Estimated by a model fitted to DFT

Task: estimate the surrogate HSE06 result for an extra Fe atom between lattice sites and a single Si atom replacing Zr side by side in monoclinic ZrO2.
Answer: complex binding energy with E_F at mid-gap 0.96 eV